Surrogate-model predictions for possibly hypothetical materials.

With ML-r2SCAN with HSE06's shift, we obtain for amorphous Zr27.3Nb5.2O67.5 (remark: a learned potential made the glass; this method failed a lab check) an estimated Tauc optical gap of 4.49 eV.

With ML-r2SCAN with HSE06's shift, we obtain for amorphous La31.6Y4.4B4O60 (remark: a learned potential made the glass; this method failed a lab check) an estimated Tauc optical gap of 5.03 eV.